# ML estimates

ML-r2SCAN run on Mg4ScIr4Rh3S16 [No. 1] finished: incompressibility = 109 GPa
ML-r²SCAN, quasi-harmonic to first order run on In2BN [No. 187] finished: average linear CTE at room temperature (r2SCAN) = 13.9 ×10⁻⁶ K⁻¹
ML-r2SCAN run on glassy Fe0.58Co0.23La0.19 (remark: a learned potential made the glass) finished: formation energy relative to the pure elements = 0.10 eV atom⁻¹
ML-r2SCAN run on CaZn2As2 [No. 62], paired As-on-Zn and Zn-on-As antisites, charge: 0 finished: ΔE for site exchange of a nearby atom pair = 2.99 eV